Estimates for ideal, clean interfaces

According to ML-r2SCAN+rVV10, Fm-3m PbS(110) on F-43m CuI(110) has a work per unit area to separate the interface into two free surfaces of 0.7 J m⁻².

According to ML-r2SCAN+rVV10, the CoGa(110)/V₅Si₃(110) interface has a work per unit area to separate the interface into two free surfaces of 4.1 J m⁻².

According to ML-r2SCAN+rVV10, the bcc W(110)/Mo₂C(010) interface has a work per unit area to separate the interface into two free surfaces of 5.4 J m⁻².

According to ML-r2SCAN+rVV10, the AlInAs₂(112) [zincblende (110)]/ZnTe(110) interface has a work per unit area to separate the interface into two free surfaces of 1.2 J m⁻².

According to ML-r2SCAN+rVV10, the Zr(0001)/M′-fergusonite-structured YTaO₄(010) interface (remark: this method failed a lab check: a work of adhesion's change between two substrates) has a reversible work per unit area to separate the interface into two free surfaces of 1.7 J m⁻².

According to ML-r2SCAN+rVV10, the InN(0001)A/Hf₂N₂S(0001) interface has a work per unit area to separate the interface into two free surfaces of 2.1 J m⁻².

At the ML-r2SCAN+rVV10 level, the NiSb₂(010)/ZrSi(010) interface shows a work per unit area to separate the interface into two free surfaces of 1.3 J m⁻².

According to ML-r2SCAN+rVV10, the Co₂MnSi(111)/NbSe₂(0001) interface has a work per unit area to separate the interface into two free surfaces of 2 J m⁻².

At the ML-r2SCAN+rVV10 level, the Tl(10-10)/VB(111) interface shows a work per unit area to separate the interface into two free surfaces of 1.6 J m⁻².

According to ML-r2SCAN+rVV10, the SrMg(100)/SrHfO₃(010) interface (remark: this method failed a lab check: work of separation) has a work per unit area to separate the interface into two free surfaces of 1.8 J m⁻².

At the ML-r2SCAN+rVV10 level, Pmmn Cu3Al(021) on Pnma Cs2S(001) (remark: this method failed a lab check: work of separation) shows a work per unit area to separate the interface into two free surfaces of 0.8 J m⁻².

At the ML-r2SCAN+rVV10 level, the Li(111)/SmRh(100) interface shows a work per unit area to separate the interface into two free surfaces of 2.5 J m⁻².